According to ML-r²SCAN, the (130) surface of Ti3CuC in Cmcm has an electron work function of 4.06 eV.
According to ML-r2SCAN on a learned potential's paths, Pt migration by the interstitial mechanism in LaAu2Pt9 in R-3m (path: the easiest) has an Em of 1.11 eV.
According to ML-r2SCAN+rVV10, HKMn2Te2 in Pmmn has an estimated band-gap energy of 1.72 eV.
According to an ML model of a dielectric-dependent hybrid with spin–orbit coupling, β-Ga1.25Al0.75O3/β-Ga0.5Al1.5O3, coherently strained to (−201)-oriented β-Al1.25In0.5Ga0.25O3 (remark: this method failed a lab check) has a CBO (β-Al1.5Ga0.5O3 − β-Al0.75Ga1.25O3) of 0.62 eV.